At the ML-r2SCAN+rVV10 with HSE06 band edges level, SiC(11−20) (4H structure) with an Os(0001) overlayer shows a Φ_Bn of 1.68 eV.

According to ML-r2SCAN, tetragonal Os12RhAu3 [P4/mmm, tetragonal] has a heat of formation of 0.26 eV/atom.